At the ML-r²SCAN level, F1 Ga1 O1 [Pmmn] shows a m_e* of 0.37 mₑ.
According to ML-r2SCAN with HSE06 band edges, 6H-SiC(0001) contacted by PdCoO2 (remark: this method failed a lab check) has a Schottky barrier to the conduction band of 1.47 eV.